Zr3V3In2Te6 (space group P4/mmm) by ML-r2SCAN+rVV10 => ħω_p 2.2 eV
LuFe (space group Pnma) by an ML model of the bands' velocities (r2SCAN, with PBEsol's spin-orbit correction) => intraband plasma energy at the r2SCAN level 2.3 eV
Rh₂WAl (space group Fm3̄m) by ML-DFT-r2SCAN => ħω_p 4.9 eV
Ta₂Ti₃Fe₂Co₂Pt (space group P3̄m1) by ML-DFT-r2SCAN => ħω_p 2.9 eV
Ca₂Mg₈Ti₄In₇ (space group C2) by ML-DFT-r2SCAN => ħω_p 1.7 eV
HfZr₆TiRe (space group Cm) by ML-DFT-r2SCAN => ħω_p 2.4 eV
Co₃SbPd₁₂Se₂₄ (space group R3) by ML-DFT-r2SCAN => ħω_p 2.0 eV
CsEuS₂ (space group R3̄m) by ML-r2SCAN+rVV10 => ħω_p 1.1 eV